Surrogate-model predictions

formula & theory & remark & work of separation [J/m²] \\
\hline
cubic ScB$_{12}$ (110) grown on half-Heusler YNiSb (110) & surrogate r²SCAN+rVV10 & this method failed a lab check: work of separation & 2.69 \\
tetragonal BaNb$_{4}$O$_{6}$ (100) grown on orthorhombic SrHfO$_{3}$ (010) & surrogate r²SCAN+rVV10 & this method failed a lab check: work of separation & 2.96 \\
I-42m NiSi3P4(100) on Pcca BiGaO3(100) & surrogate r²SCAN+rVV10 & - & 1.46 \\
tetragonal WB (001) grown on trigonal Ag$_{2}$F (01$\bar{1}$1) & surrogate r²SCAN+rVV10 & - & 2.22 \\
α-GaF$_{3}$ (01$\bar{1}$2) grown on hexagonal WSe$_{2}$ (0001) & surrogate r²SCAN+rVV10 & - & 0.24 \\
AlB2-type ThNi$_{2}$ (0001) grown on trigonal Mg$_{3}$Sb$_{2}$ (10$\bar{1}$1) & surrogate r²SCAN+rVV10 & this method failed a lab check: work of separation & 2 \\
hexagonal Nb$_{2}$AlC (0001) grown on monoclinic Zn$_{2}$V$_{2}$O$_{7}$ (110) & surrogate r²SCAN+rVV10 & this method failed a lab check: work of separation & 3.52 \\
C2/m Ti8Se3(20-1) on Fm-3m Cu(100) & surrogate r²SCAN+rVV10 & - & 3.53 \\
P2/c YTaO4(010) on Cmcm Ta3N5(001) & surrogate r²SCAN+rVV10 & - & 1.34 \\
rhombohedral RbNdO$_{2}$ (10$\bar{1}$4) grown on orthorhombic Y$_{3}$TaO$_{7}$ (100) & surrogate r²SCAN+rVV10 & - & 1.31 \\
cubic ZrMo$_{2}$ (100) grown on orthorhombic PtGe (001) & surrogate r²SCAN+rVV10 & - & 3.95 \\
tetragonal NbAs (001) grown on hexagonal TiB$_{2}$ (10$\bar{1}$2) & surrogate r²SCAN+rVV10 & - & 4.19 \\
rhombohedral NiS (02$\bar{2}$1) grown on tetragonal SnO$_{2}$ (110) & surrogate r²SCAN+rVV10 & this method failed a lab check: work of separation & 0.94 \\
cubic LaPd$_{3}$ (100) grown on orthorhombic Sr$_{3}$Sn$_{2}$O$_{7}$ (100) & surrogate r²SCAN+rVV10 & this method failed a lab check: work of separation & 1.91 \\
orthorhombic LaRh (010) grown on hexagonal ZrNi$_{3}$ (10$\bar{1}$0) & surrogate r²SCAN+rVV10 & - & 2.74 \\
I4mm BaSrTi2O6(100) [perovskite (110)] on Cmc21 Sr2Nb2O7(010) & surrogate r²SCAN+rVV10 & - & 0.95 \\
P63/mmc TaS2(0001) on Pnma NiSi(001) & surrogate r²SCAN+rVV10 & - & 1.34 \\
rhombohedral Sb$_{2}$Te$_{3}$ (0001) grown on cubic CuCl (110) & surrogate r²SCAN+rVV10 & - & 0.28 \\
cubic PbTe (110) grown on tetragonal SnO$_{2}$ (100) & surrogate r²SCAN+rVV10 & - & 0.87 \\
orthorhombic HfTe$_{5}$ (010) grown on 3C-Ag (111) & surrogate r²SCAN+rVV10 & - & 0.66 \\
P213 PtAl(111) on C2/c Y2SiO5(10-1) & surrogate r²SCAN+rVV10 & this method failed a lab check: work of separation & 1.24 \\
Pm-3m TbHg(111) on Pm-3m Ti3InN(111) & surrogate r²SCAN+rVV10 & - & 2.83 \\
hexagonal La (0001) grown on tetragonal FePt (101) & surrogate r²SCAN+rVV10 & - & 3.41 \\
HfO$_{2}$ (001) (baddeleyite structure) with a Mo (110) overlayer & surrogate r²SCAN+rVV10 & this method failed a lab check: a work of adhesion's change between two substrates & 2.14 \\
marcasite-type NiSb$_{2}$ (010) grown on cubic CoSi (110) & surrogate r²SCAN+rVV10 & - & 1.52 \\
tetragonal Ir$_{3}$Si (101) grown on body-centered cubic Mo (100) & surrogate r²SCAN+rVV10 & - & 5.23 \\
rhombohedral Bi (01$\bar{1}$5) grown on hexagonal SrPd$_{5}$ (11$\bar{2}$1) & surrogate r²SCAN+rVV10 & - & 1.9 \\
hexagonal BaAg$_{5}$ (0001) grown on trigonal Co$_{2}$AlSi$_{2}$ (01$\bar{1}$1) & surrogate r²SCAN+rVV10 & - & 1.99 \\
hexagonal HfB$_{2}$ (11$\bar{2}$0) grown on tetragonal Y$_{2}$BiO$_{2}$ (001) & surrogate r²SCAN+rVV10 & - & 2.71 \\
monoclinic Pt$_{6}$Si$_{5}$ (001) grown on tetragonal Zr$_{2}$Ni (211) & surrogate r²SCAN+rVV10 & - & 4.21 \\
monoclinic TaAs$_{2}$ (20$\bar{1}$) grown on full-Heusler Co$_{2}$FeAl (100) & surrogate r²SCAN+rVV10 & - & 3.16 \\
Pm-3m TbMg(100) on Pm-3m NiAl(110) & surrogate r²SCAN+rVV10 & - & 2.6 \\